Throughout this document, values are a machine-learned model's estimates of what the named functional would produce, not calculations or measurements. Some random noise has been added.

Our surrogate r2SCAN+rVV10 estimate of the relaxed adhesion energy (work per area to split the interface, minimized over which surface keeps the impurity) for Mg(0001) in contact with NbC(001) (rock salt structure) across an interface containing O impurities at 1.3e15 cm⁻² (remark: this method has passed no lab check, and failed one on pairs that react) is about 1.0 J/m².
Evaluating the interface segregation energy (lowest-energy interface site minus semiconductor bulk site) for Ge at a site normally held by Si at the BeAu/Si(111) interface (remark: an idealized interface) with surrogate r2SCAN gives 0.2 eV.
For the work of separation (relaxed separated slabs minus the joined interface, per unit area, with the impurity on its preferred side) for W(110) on SiO2(101) (α-cristobalite structure) with 1/3 ML of Mg between them (remark: not checked against measurements), the surrogate r2SCAN value is 0.3 J/m2.
With exchange and correlation described by surrogate r2SCAN, the segregation energy per dopant atom for the Ag_i defect at the junction of TiPt8 and Si(110) (remark: an idealized interface) is -2.1 eV.
As for interstitial O held at the Mg2V cluster in Ge (Fd-3m), the sequential binding energy (energy with which the preformed neutral cluster holds one further neutral interstitial) with surrogate HSE06 comes out at 2.8 eV.
In surrogate r2SCAN, the segregation energy (negative when the best interface site is more stable than a site inside the semiconductor) associated with interstitial Al placed at the ZrGe-on-Ge(110) interface (remark: an idealized interface) is about -2.2 eV.
Surrogate r2SCAN work of separation after relaxation for an interface holding Cr impurities at 4.4e14 cm⁻² between Sn(100) and ZnWO4(010) (wolframite structure) (remark: not checked against measurements): about 0.3 J/m2.
The entry for a single N interstitial at the interface between W (bcc) and Si(111) (remark: an idealized interface) records the surrogate r2SCAN segregation energy (energy change on moving the dopant from inside the semiconductor to its most stable interface site) as -2.1 eV.
